Predictions of a model fitted to DFT for real and hypothetical materials (not calculations).

According to ML-r2SCAN+rVV10, Pt(001) on YOF(0001) (rhombohedral oxyfluoride structure) (remark: this method failed a lab check) has a work of adhesion (limited to the metal's work of cohesion) of 0.55 J m⁻².

At the ML-r2SCAN+rVV10 and r2SCAN level, AgCuAl2S4 (I-42m) shows a max. shear d coefficient of 3.5 pC/N.

According to ML-r2SCAN, Sr2Ru2Sn2B (C2/m, No. 12) has an average volume per atom of 23.5 Å^3/atom.

According to ML-r2SCAN shifted to the HSE06 gap, K2Mg2TeO6 (C2/m, No. 12) has an absorption coefficient at 589 nm from direct transitions of 0.0 per μm.

At the ML-r2SCAN+rVV10 level, Rb6Sn5Br6F10 (P31m, No. 157) shows a dE_g/dP of -100 meV/GPa.

According to ML-r2SCAN, Ba4CdP (P4/mmm, No. 123) has a CIE L* of 60.9.

At the ML-r2SCAN shifted to the HSE06 gap level, Li2Ge3 (P-4c2) shows an optical anisotropy Δn (589 nm) of 0.42.

According to ML-r2SCAN, Sc2AuU2 (P4/mbm, No. 127) has a modulus of hydrostatic compression of 77 GPa.

At the ML-HSE06 level, RbY3F10 (Fm-3m, No. 225) shows a refractive index of 1.511.

According to ML-r2SCAN+rVV10, Hg2TeS (P2/m) has a cohesive energy per atom of 1.88 eV/atom.

According to ML-r2SCAN, La4ThGa12Ir2Pd6 (P-4m2, No. 115) has a minimum plasma frequency of 1.69 eV.

According to ML-r2SCAN+U, ZnCr2SnO6 (R3, No. 146) has an average volume per atom of 10.4 Å^3/atom.

According to ML-r2SCAN+rVV10, B6P(10-11) [R-3m] with a LaSeF(10-10) [P6_3/mmc] overlayer, lattice match 3 has an interface dipole barrier of -1.63 eV.

At the ML-r2SCAN+U level, La6Sn6HIrO17 (Pnma, No. 62) shows a mass per unit volume of 6.46 g/cm3.

At the ML-r2SCAN+rVV10 level, FrAgPS3 (C2/m, No. 12) shows a mass per unit volume of 4.48 g/cm3.

According to ML-r2SCAN, Ta6Hf5Zn (Immm, No. 71) has a minimum unscreened plasma energy over polarizations of 3.08 eV.